Note: every value here is a machine-learned estimate of the named method's result; none was calculated or measured. Some random noise has been added.

ML-predicted HSE06 pair binding energy (neutral charge states, negative if unbound) for the H-on-S substitution as a nearest neighbour of Na on the Mo sublattice in monolayer MoS2: about 1.2 eV.
Here the relaxed work of separation (impurity left on the energetically preferred surface) for the Cu(111)/zircon-type HfSiO4(100) boundary decorated with N at 6.4 atoms per nm² (remark: this method failed a lab check: a work of adhesion's change between two substrates) is given by ML-predicted r2SCAN+rVV10 as 0.3 J/m2.
For an extra Cl atom between lattice sites directly beside interstitial Cl in bixbyite Sc2O3, the neutral-state binding energy at the ML-predicted HSE06 level of theory is 0.3 eV.
ML-predicted r2SCAN | C on a host lattice site in the interfacial region of amorphous Al0.7Ca0.3O1.35/SiGe3(001) (remark: an idealized interface; a learned potential made the glass) | segregation energy (final minus initial energy as the dopant leaves the semiconductor interior for the best interface site) | -1.1 eV
In the case of a single Cl interstitial and Au at a site normally held by Al on neighbouring sites in wurtzite AlN (remark: all defects neutral), the defect-pair binding energy from ML-predicted HSE06 is 1.7 eV.
Modelling Sn occupying one Si site at the interface between Ca2N and Si(111) (remark: an idealized interface) with ML-predicted r2SCAN, one finds that the segregation energy (final minus initial energy as the dopant leaves the semiconductor interior for the best interface site) is -0.57 eV.
For the best-site segregation energy (interface minus semiconductor interior) of an interstitial Cl atom at the junction of Zn and Si(001) (remark: an idealized interface), ML-predicted r2SCAN yields -4.6 eV.
System: the interface between Pd(001) and HfO2(210) (polar orthorhombic hafnia structure) containing B at an areal density of 11.4 nm^-2 (remark: this method failed a lab check: a work of adhesion's change between two substrates); functional: ML-predicted r2SCAN+rVV10; relaxed separation work: 1.6 J/m2.
When interstitial Pd with the N monovacancy as its nearest neighbour in Si2N2O is treated with ML-predicted HSE06, the pair binding strength (energy by which the neutral pair lies below its separate neutral constituents) is 5.8 eV.
According to ML-predicted HSE06, the defect-pair binding energy for the nearest-neighbour configuration of Cu at a site normally held by Ge and the Fe_i defect in SiGe, ordered as zinc blende (the real alloy is random) (remark: all defects neutral) equals 1.6 eV.
In this work, the pairing energy (isolated neutral defects minus neutral pair, positive if bound) for Ru at an interstitial site and one Zn atom in an interstitial position in adjacent positions in the Ge lattice at the ML-predicted HSE06 level is about 1.39 eV.
Here the interfacial segregation energy (energy at the preferred interface site, taking the semiconductor interior as zero) for an interface between Mg and Si(001) containing a single S interstitial (remark: an idealized interface) is given by ML-predicted r2SCAN as about -3.4 eV.
Property: neutral-pair binding energy (positive when the pair is more stable than its separate neutral parts); system: one Al atom in an interstitial position in the first coordination shell of Ni occupying one Si site in silicon; ML-predicted HSE06 value: 2.5 eV.
Next is vanadium substituting for Si immediately neighbouring substitutional Cr on the Ge site in SiGe (F-43m), where ML-predicted HSE06 puts the binding energy (energy released when two neutral defects form a neutral pair) at 2.53 eV.
The ML-predicted r2SCAN+rVV10 relaxed separation work (lower of the values for leaving the impurity on the film or on the substrate) for the Au(001)/IrSi(011) (MnP structure) interface after the addition of 6.8e14 atoms/cm² of H (remark: this method has passed no lab check, and failed one on pairs that react) is 1.9 J/m².
In the case of a vacancy decorated with one Zn and one Be on adjacent substitutional sites in germanium, the overall cluster binding energy (all species neutral, positive when more stable than the fully separated parts) from ML-predicted HSE06 is about 1.9 eV.
